| Crystal | Space group | System | Theory | Remark | Result |
|---|---|---|---|---|---|
| LaScO3 (010) covered by Ni (111) | - | - | ML-r2SCAN+rVV10 with HSE06 band edges | - | φ_Bn 3.24 eV |
| In4GaGeN | Cmcm | - | ML-r2SCAN meta-GGA | - | predicted band gap E_g 0.00 eV |
| hexagonal Sr9Y4In4GaO3 | P-6c2 | - | ML-r2SCAN meta-GGA | - | shear modulus G 27.7 GPa |
| LiHfPtIn | F-43m | (110) surface, from the bulk band edges | ML-r2SCAN+rVV10 | - | ionisation energy 4.05 eV |
| orthorhombic Lu2Cu3O7 | Pnnm | neutral oxygen vacancy, O-rich conditions | ML-r2SCAN meta-GGA | - | defect formation enthalpy ΔH_f 1.36 eV |
| orthorhombic Sr2Al2O5 | Ima2 | chlorine substituting for oxygen | ML-HSE06 hybrid DFT | further charges may be stable | (+/0) charge transition level above the VBM 4.09 eV |
| triclinic C12H16FeF6O2S2 | P-1 | - | ML-r2SCAN+rVV10 | - | electron band mass 11.0 m0 |
| bilayer PbSb2Te2S2 | - | - | ML-r2SCAN+rVV10 | this method failed a lab check | work of separation 0.306 J/m² |
| trigonal CaNiPdGa | P-3m1 | - | ML-r2SCAN meta-GGA | - | formation enthalpy -0.53 eV per atom |
| P63mc CdBr2(0001) [4H polytype] on Pa-3 SrN2O6(111) | - | - | ML-r2SCAN+rVV10 with HSE06 band edges | - | hole barrier from CdBr2 into SrN2O6 2.07 eV |
| BiAl0.5Sc0.5O3/AgNbO3 heterojunction on BaTi0.5Ge0.5O3(001) | - | - | an ML model of a dielectric-dependent hybrid + spin-orbit coupling | this method failed a lab check | hole barrier from BiAl0.5Sc0.5O3 into AgNbO3 -0.18 eV |
| largely disordered Al3Pt on top of ZrO2 | - | - | ML-r2SCAN meta-GGA | a learned potential made the glass; this method failed a lab check | EWF 3.60 eV |
| TiRh3 on InAs(110) | - | - | ML-r2SCAN meta-GGA | - | γ_int 0.59 J/m² |
| La0.6Mg0.4O1.3/MoSe2 monolayer gate stack | - | - | ML-r2SCAN with hybrid band edges | a learned potential made the glass; this method failed a lab check | conduction band discontinuity (La0.6Mg0.4O1.3 relative to MoSe2) 3.25 eV |
| (102) tetragonal Ir4Si surface | P4/nmm | - | ML-r2SCAN meta-GGA | - | vacuum work function 5.23 eV |
| amorphous Al0.95La0.05O0.96N0.36 | - | - | ML-r2SCAN meta-GGA | a learned potential made the glass | ΔE_f -2.59 eV per atom |